Mg2HfS4 (Cmmm) by ML-r2SCAN => electronic permittivity by r2SCAN 5.7
Fr(HF)(H2PO4) (Pna21, No. 33) by ML-r2SCAN => electronic permittivity 2.3